Rough figures, taken from calculations and perturbed at random

wurtzite GaN (P63mc), N atom at an interstitial site next to a N atom at an interstitial site / approximate HSE06 / +2/+1 charge-state transition energy above the VBM 1.82 eV
beta-Si3N4 (P63/m), C on Si's site next to interstitial O / approximate HSE06 (remark: C_Si–O_i(+2) can rearrange into a lower defect; C_Si–O_i(0) can rearrange into a lower defect; C_Si–O_i can rearrange into a lower defect; the host may rearrange around C_Si–O_i(+2)) / ε(+2/0) above the valence band maximum 0.13 eV